Estimates, from a fitted model

# ML-estimated H_V [GPa]; ML-estimated modulus of elasticity [GPa]; ML-estimated average atomic volume [Å³]
Mg₄Zn₂Si₂Ge: 5.7, 110, 19.62
Hf₆CoAl₂: 7.2, 160, 19.67
Au₃Mo (Pmmn, no. 59): 2.5, 140, 16.43
Rb6ZnSn2: 0.79, 13, 45.2
Li₃AlSe₃: 1.8, 45, 21.1
GdZnTlO₃ (Pnma, no. 62): 4.4, 100, 15.49
Bi₂Co: 2.9, 90, 22.6
Mg₃NPb: 3.9, 110, 17.16
YbZn₂Bi₂: 1.7, 50, 27.3
SmO₂ (P6/mmm, no. 191): 7.3, 170, 13.32
Mn₃Ni: 4.2, 180, 12.72
NiTi₈Ga₃N₄: 4.3, 260, 12.55
Hf₂.₇₆Ti₀.₂₄N₁.₂₉: 12, 250, 15.75
S₀.₄₈₅O₁.₄₅₅In₁.₅₃Ag₀.₅₃: 3.3, 90, 16.30
Ta₀.₂₇V₀.₇₃C: 32, 480, 9.77
Zr₃Re₄Ge₆: 7.9, 270, 16.16
selenium disulfide: 0.57, 19, 25.9
V₂Ag: 2.8, 150, 14.89
Cu2.1Zn1.04Ge0.4416Sn0.0384Si0.48Se4: 3.1, 74, 21.5
CoCrFeNiZn (Fm3̄m, no. 225): 2.5, 180, 12.13
BaCr₂SnSe₆: 2.7, 53, 25.1
TaWN₂: 19, 450, 10.46
SrPr₄In: 1.3, 40, 35.2
Pt₃.₂₂Rh₀.₇₈: 0.79, 200, 14.80